Estimates from a network trained on simulations for known or invented materials:

ML-DFT-r2SCAN gives an amorphous SiO$_2$/HfO$_2$ stack with an oxide layer whose cations are 50% magnesium and 50% tin (remark: a learned potential made the glass; this method failed a lab check; the HfO2 is largely crystalline) a ΔV$_{th}$ of -0.164 V. ML-DFT-r2SCAN gives an amorphous SiO$_2$/HfO$_2$ stack with an oxide layer whose cations are 75% yttrium and 25% ytterbium (remark: a learned potential made the glass; this method failed a lab check; the HfO2 is largely crystalline) a ΔV$_{th}$ of -0.365 V. ML-DFT-r2SCAN predicts that amorphous SiO2/HfO2 with an oxide layer of 75% Sc and 25% W (remark: a learned potential made the glass; this method failed a lab check; the HfO2 is largely crystalline) has a ΔV$_{th}$ of -0.123 V. ML-DFT-r2SCAN gives an amorphous SiO$_2$/HfO$_2$ stack with an oxide layer whose cations are 75% phosphorus and 25% indium (remark: a learned potential made the glass; this method failed a lab check; the HfO2 is largely crystalline) a ΔV$_{th}$ of -0.386 V. ML-DFT-r2SCAN gives an amorphous SiO$_2$/HfO$_2$ stack with an oxide layer whose cations are 75% yttrium and 25% promethium (remark: a learned potential made the glass; this method failed a lab check; the HfO2 is largely crystalline) a ΔV$_{th}$ of -0.435 V. ML-DFT-r2SCAN predicts that amorphous SiO2/HfO2 with an oxide layer of 75% Mg and 25% Pm (remark: a learned potential made the glass; this method failed a lab check; the HfO2 is largely crystalline) has a ΔV$_{th}$ of -0.413 V. ML-DFT-r2SCAN gives HfO_x-inserted amorphous SiO$_2$/HfO$_2$ at a cation dose of 10.9×10¹⁴ cm⁻² (remark: a learned potential made the glass; this method failed a lab check; the HfO2 is largely crystalline) a ΔV$_{th}$ of -0.171 V. ML-DFT-r2SCAN gives ZnO_x-inserted amorphous SiO$_2$/HfO$_2$ at a cation dose of 3.6×10¹⁴ cm⁻² (remark: a learned potential made the glass; this method failed a lab check; the HfO2 is largely crystalline) a ΔV$_{th}$ of -0.343 V.